the NiSi₂(111)/single-layer GaTe junction was studied in ML-r²SCAN+rVV10, where its W_ad (unrelaxed) equals 0.3 J m⁻².
the Ni(100)/single-layer ZrSe₂ junction was studied in ML-r²SCAN+rVV10, where its W_ad (unrelaxed) equals 1.6 J m⁻².
monolayer MoSSe (S side down) on PdBi2 was studied in ML-r²SCAN+rVV10, where its W_ad (unrelaxed) equals 0.4 J m⁻².
monolayer SnS2 on ZrSiTe was studied in ML-r²SCAN+rVV10, where its W_ad (unrelaxed) equals 0.2 J m⁻².
the Pd(111)/single-layer Bi₂Se₃ junction was studied in ML-r²SCAN+rVV10, where its W_ad (unrelaxed) equals 1.6 J m⁻².
Within ML-r²SCAN+rVV10, the Pd(110)/single-layer PtS₂ junction is found to have a W_ad (unrelaxed) of 1.9 J m⁻².
the Mg(0001)/single-layer MoSSe (S side down) junction was studied in ML-r²SCAN+rVV10, where its W_ad (unrelaxed) equals 0.7 J m⁻².
the Ru(11-20)/single-layer PtTe₂ junction was studied in ML-r²SCAN+rVV10, where its W_ad (unrelaxed) equals 3.2 J m⁻².
the NbSe₂/single-layer GaTe junction was studied in ML-r²SCAN+rVV10, where its W_ad (unrelaxed) equals 0.3 J m⁻².
Within ML-r²SCAN+rVV10, the Cu(110)/single-layer SnS junction is found to have a W_ad (unrelaxed) of 1.4 J m⁻².
Within ML-r²SCAN+rVV10, monolayer MoSe2 on Nb2CS2 is found to have a W_ad (unrelaxed) of 0.4 J m⁻².
Within ML-r²SCAN+rVV10, the 1T-TaSe₂/single-layer ZrS₃ junction is found to have a W_ad (unrelaxed) of 0.3 J m⁻².
Within ML-r²SCAN+rVV10, the Nb(100)/single-layer ZrS₂ junction is found to have a W_ad (unrelaxed) of 3.4 J m⁻².
the Ag(111)/single-layer Sb₂Te₃ junction was studied in ML-r²SCAN+rVV10, where its W_ad (unrelaxed) equals 0.8 J m⁻².
Within ML-r²SCAN+rVV10, the Pb(100)/single-layer SnSe₂ junction is found to have a W_ad (unrelaxed) of 0.6 J m⁻².
the TiN(100)/single-layer MoSi₂N₄ junction was studied in ML-r²SCAN+rVV10, where its W_ad (unrelaxed) equals 0.5 J m⁻².
the AuAl₂(111)/single-layer h-BN junction was studied in ML-r²SCAN+rVV10, where its W_ad (unrelaxed) equals 0.3 J m⁻².
Within ML-r²SCAN+rVV10, the 1T-TaSe₂/single-layer ZrSe₂ junction is found to have a W_ad (unrelaxed) of 0.3 J m⁻².
Within ML-r²SCAN+rVV10, monolayer WSi2N4 on Pt3Sn(111) is found to have a W_ad (unrelaxed) of 0.5 J m⁻².
the Hf(10-10)/single-layer HfSe₂ junction was studied in ML-r²SCAN+rVV10, where its W_ad (unrelaxed) equals 2.0 J m⁻².
the W(111)/single-layer α-In₂Se₃ (octahedral In down) junction was studied in ML-r²SCAN+rVV10, where its W_ad (unrelaxed) equals 4.3 J m⁻².
Within ML-r²SCAN+rVV10, monolayer PtSe2 on Sn(101) is found to have a W_ad (unrelaxed) of 0.5 J m⁻².
Within ML-r²SCAN+rVV10, the Sb(0001)/single-layer GaSe junction is found to have a W_ad (unrelaxed) of 0.2 J m⁻².
monolayer Bi2Se3 on AuIn2(111) was studied in ML-r²SCAN+rVV10, where its W_ad (unrelaxed) equals 0.5 J m⁻².